{"compound": "C4H4AgF4P2NbO", "space_group": "Cmce, #64", "method": "ML-r2SCAN and r2SCAN+rVV10", "maximum polar-mode LO frequency ωLO [cm⁻¹]": 2871}
{"compound": "Tb2Cs3Cl9", "space_group": "P-3m1, #164", "method": "ML-r2SCAN and r2SCAN+rVV10", "maximum polar-mode LO frequency ωLO [cm⁻¹]": 305}
{"compound": "RbDySiSe4", "space_group": "P212121", "method": "ML-r2SCAN+rVV10 and r2SCAN", "maximum polar-mode LO frequency ωLO [cm⁻¹]": 468}
{"compound": "Ti6FeBa5O18", "space_group": "P-1, #2", "method": "ML-r2SCAN+U and HSE06", "maximum polar-mode LO frequency ωLO [cm⁻¹]": 801}